Estimates from a network trained on simulations for possibly hypothetical materials (not first-principles results):

Calculations on Rb₃Sc(PO₄)₂ (space group P3̄m1) with ML-r²SCAN yield a static relative permittivity of 10.5.

With ML-r²SCAN, we obtain for ordered Cs₀.₅Rb₀.₅Ag₃S₂ (space group C2/m) a static relative permittivity of 14.2.